Estimates from a network trained on simulations for real and hypothetical materials (not first-principles results).

[ML-r2SCAN] intermetallic FeCr5Au6 (#71): D_calc = 12.9 g/cm^3
[ML-r2SCAN] Sc12Ga9Cu3Si5Pd6 (#156): density of states at the Fermi level = 0.322 per eV per atom
[ML-r2SCAN] PtIn6Si2O9 (#225): transverse elastic wave velocity v_t = 3.01 km s⁻¹
[ML-r2SCAN+U] ZnFeIO4 (#74), evaluated at temperature T = 300 K: κ_ph = 5.6 W m-1 K-1
[ML-r2SCAN] intermetallic Y2In9Pt (#123): bulk resistivity times mean free path along the axis where the product is largest = 24.1 ×10⁻¹⁶ Ω m²
[ML-r2SCAN] Ca2Ru4InSc3 (P-4m2): imaginary part of the dielectric constant due to interband transitions at 0.75 eV = 46.3
[ML-r2SCAN+rVV10] Ag2HgGeTe2S2 (#5): heat capacity per unit mass at constant volume and 298 K = 0.233 J/(g K)
[ML-r2SCAN] Si(OH)I (#62): largest phonon band gap = 1730 cm-1